Surrogate-model predictions

| crystal | method | remark | ideal work of separation [J m⁻²] |
|---|---|---|---|
| magnesium hydride (100) deposited on zinc orthostannate (001) [spinel (100)] | ML-predicted r2SCAN+rVV10 | - | 1.82 |
| cobalt monosilicide (100) deposited on rubidium manganese fluoride (100) | ML-predicted r2SCAN+rVV10 | this method failed a lab check: work of separation | 1.17 |
| Pm-3m LaMg(100) on I4/mmm Mn3Ga(001) | ML-predicted r2SCAN+rVV10 | - | 2.39 |
| AgMg(110) bonded to silica(100) (rutile structure) | ML-predicted r2SCAN+rVV10 | this method failed a lab check: a work of adhesion's change between two substrates | 0.51 |
| tantalum disilicide (10-11) deposited on trivanadium silicide (100) | ML-predicted r2SCAN+rVV10 | - | 3.99 |
| scandium trialuminide (100) deposited on PtCoO2(0001) | ML-predicted r2SCAN+rVV10 | - | 6.49 |
| zirconium disilicide (001) deposited on platinum monogermanide (011) | ML-predicted r2SCAN+rVV10 | - | 1.96 |
| V3B4(001) deposited on zinc pyrovanadate (111) | ML-predicted r2SCAN+rVV10 | this method failed a lab check: work of separation | 2.95 |
| Fm-3m Co2FeAl(111) on R-3m Bi2Se3(0001) | ML-predicted r2SCAN+rVV10 | this method failed a lab check: work of separation | 1.75 |
| platinum(110) deposited on dicesium trisulfide (110) | ML-predicted r2SCAN+rVV10 | this method failed a lab check: work of separation | 1.07 |
| P42/mnm MoO2(101) on R-3m KHoS2(10-14) | ML-predicted r2SCAN+rVV10 | this method failed a lab check: work of separation | 0.97 |
| YMg(110) deposited on Ga2AsP(112) [zincblende (110)] | ML-predicted r2SCAN+rVV10 | this method failed a lab check: work of separation | 2.36 |
| YAg(111) deposited on Hf5Si3(0001) | ML-predicted r2SCAN+rVV10 | - | 2.76 |
| rhombohedral indium monoselenide (0001) deposited on tetragonal hafnium oxide (101) | ML-predicted r2SCAN+rVV10 | - | 0.3 |
| CuZn(110) on Ga2O3(11−20) (corundum structure) | ML-predicted r2SCAN+rVV10 | this method failed a lab check: a work of adhesion's change between two substrates | 1.46 |
| I4/mmm TiAl3(101) on P63/mmc Co(10-10) | ML-predicted r2SCAN+rVV10 | - | 3.73 |